Machine-learning estimates, not calculations

[ML-r2SCAN+rVV10] P4/mmm FeNi(100) on Cmcm BaPd(111): work of separation = 2.27 J/m²
[ML-r2SCAN+rVV10] Im-3m V (110)/P4₂/mnm CrO₂ (100): work of separation = 4.85 J/m²